Surrogate-model predictions

Crystal, Space group, Case, Functional, Remark, Result
diamond (carbon), -, substitutional aluminum complexed with a vanadium interstitial, ML-predicted hybrid DFT (HSE06), shallow levels aren't counted, ε(0/−1) − E_v 4.65 eV
wurtzite AlN, -, Br on N's site next to Nb on Al's site, estimated HSE06, shallow levels aren't counted, transition level for 0/-1 relative to the VBM 5.14 eV
bixbyite In2O3, -, Ca substituting for In next to a Fe_i interstitial, ML-predicted HSE06, shallow levels aren't counted, +2/+1 level relative to the VBM 1.34 eV
bixbyite Y2O3, -, As on O's site next to Zn on Y's site, ML-predicted HSE06, shallow levels aren't counted, +6/+4 charge-state transition energy above the VBM 0.22 eV
"Hf0.5Zr0.5O2 in hafnia's polar orthorhombic form, with Hf and Zr in alternate (001) planes", -, empty Hf lattice site paired with the B_Zr substitutional defect at nearest-neighbour distance, ML-estimated HSE06, shallow levels aren't counted, ε(-3/-5) − E_V 2.16 eV
monoclinic ZrO2, P21/c, As in place of one Zr atom paired with an O atom at an interstitial site, surrogate HSE06, shallow levels aren't counted, ε(+1/-1) referenced to the valence band edge 2.16 eV
antiferrodistortive SrTiO3, -, Ni interstitial directly beside the Sc-on-Ti substitution, ML-estimated HSE06, shallow levels aren't counted, +1/0 level relative to the VBM 1.91 eV
fluorite CaF2, -, interstitial F and a single Be atom replacing Ca on neighbouring sites, ML-predicted HSE06, shallow levels aren't counted, 0/-1 level relative to the VBM 2.17 eV
zinc-blende InP, F-43m, Sb on the In sublattice directly beside Sn substituting for In, ML-HSE06, shallow levels aren't counted, transition level above valence band (+3/+2) 0.54 eV
rhombohedral LaAlO3, R-3c, vacancy left by a missing La atom next to a single Zr atom replacing La, ML-estimated HSE06, shallow levels aren't counted, +2/+1 ionization level above the VBM 0.17 eV
wurtzite GaN, -, La on Ga's site next to a vacancy of Ga, estimated HSE06, shallow levels aren't counted, transition level above valence band (+1/0) 0.93 eV
ferroelectric orthorhombic HfO2, -, B_Hf-Ni_i complex, ML-estimated HSE06, shallow levels aren't counted, +4/+3 level relative to the VBM 0.6 eV
θ-Al2O3, -, F on O's site next to interstitial N, ML-HSE06, shallow levels aren't counted, +2/+1 ionization level above the VBM 1.52 eV
β-Si3N4, -, vacancy left by a missing Si atom in the first coordination shell of Sn at a site normally held by Si, ML-HSE06, shallow levels aren't counted, transition level above valence band (-1/-2) 1.76 eV
zinc-blende GaAs, -, substitutional F on the As sublattice paired with Si replacing a Ga atom, ML-estimated HSE06, shallow levels aren't counted, transition level above valence band (+1/-1) 0.96 eV
"crystalline InGaZnO4, with Ga and Zn ordered in rows", -, Fe_Ga-Li_Zn pair, surrogate HSE06, shallow levels aren't counted, "+1/0 level, VBM-referenced 0.36 eV"